amorphous Si68Al18Se14 oxide | ML-r2SCAN (remark: a learned potential made the glass) | zero-frequency dielectric constant: 4.49
amorphous Al51Mg35Zr14 oxide | ML-r2SCAN (remark: a learned potential made the glass) | zero-frequency dielectric constant: 11.0
amorphous zirconium hafnium titanium oxide (Zr0.63Hf0.21Ti0.16O2) | ML-r2SCAN (remark: a learned potential made the glass) | zero-frequency dielectric constant: 23.4
amorphous TaSiTeOx (Ta:Si:Te = 58:24:18) | ML-r2SCAN (remark: a learned potential made the glass) | zero-frequency dielectric constant: 13.6
amorphous Si62B21P17 oxide | ML-r2SCAN (remark: a learned potential made the glass) | zero-frequency dielectric constant: 3.88
amorphous SiCaAlSnOx (Si:Ca:Al:Sn = 56:23:11:10) | ML-r2SCAN (remark: a learned potential made the glass) | zero-frequency dielectric constant: 7.21
amorphous AlYZrOx (Al:Y:Zr = 54:41:5) | ML-r2SCAN (remark: a learned potential made the glass) | zero-frequency dielectric constant: 13.4
amorphous Ge43Nb27Te30 | ML-r2SCAN (remark: a learned potential made the glass) | zero-frequency dielectric constant: 22.1
amorphous Ge–Si–Sb–Te (35 at.% Ge, 7 at.% Si, 23 at.% Sb and 35 at.% Te) | ML-r2SCAN (remark: a learned potential made the glass) | zero-frequency dielectric constant: 29.6
amorphous Ge20As7Te35Se38 | ML-r2SCAN (remark: a learned potential made the glass) | zero-frequency dielectric constant: 14.5
amorphous SnLuGaInOx (Sn:Lu:Ga:In = 60:26:11:3) | ML-r2SCAN (remark: a learned potential made the glass) | zero-frequency dielectric constant: 14.6
amorphous Ge–Te–S (9 at.% Ge, 25 at.% Te and 66 at.% S) | ML-r2SCAN (remark: a learned potential made the glass) | zero-frequency dielectric constant: 10.9
amorphous SiAlPOx (Si:Al:P = 60:36:4) | ML-r2SCAN (remark: a learned potential made the glass) | zero-frequency dielectric constant: 4.81
amorphous Si39S53Te8 | ML-r2SCAN (remark: a learned potential made the glass) | zero-frequency dielectric constant: 5.59
amorphous niobium tantalum titanium oxide (Ta/(Nb+Ta+Ti) = 0.12, Ti/(Nb+Ta+Ti) = 0.04) | ML-r2SCAN (remark: a learned potential made the glass) | zero-frequency dielectric constant: 24.0
amorphous ZrHfLuOx (Zr:Hf:Lu = 45:28:27) | ML-r2SCAN (remark: a learned potential made the glass) | zero-frequency dielectric constant: 20.1
amorphous SnAlInGaOx (Sn:Al:In:Ga = 39:24:22:15) | ML-r2SCAN (remark: a learned potential made the glass) | zero-frequency dielectric constant: 13.3
amorphous hafnium yttrium oxide (Y/(Hf+Y) = 0.2) | ML-r2SCAN (remark: a learned potential made the glass) | zero-frequency dielectric constant: 19.3
amorphous In28Ag7Si65 | ML-r2SCAN (remark: a learned potential made the glass) | zero-frequency dielectric constant: 20.2
amorphous Te33Ga67 | ML-r2SCAN (remark: a learned potential made the glass) | zero-frequency dielectric constant: 19.7
amorphous Zr34Al33Ta23Bi10 oxide | ML-r2SCAN (remark: a learned potential made the glass) | zero-frequency dielectric constant: 17.8
amorphous TiAlHfOx (Ti:Al:Hf = 43:30:27) | ML-r2SCAN (remark: a learned potential made the glass) | zero-frequency dielectric constant: 19.0
amorphous Zr-Al-Si-O-N (cation ratio Zr:Al:Si = 55:25:20, N/(N+O) = 0.31) | ML-r2SCAN (remark: a learned potential made the glass) | zero-frequency dielectric constant: 18.0
amorphous Hf–C (88 at.% Hf and 12 at.% C, mass density 2.167 g cm⁻³) | ML-r2SCAN (remark: a learned potential made the glass) | zero-frequency dielectric constant: 16.7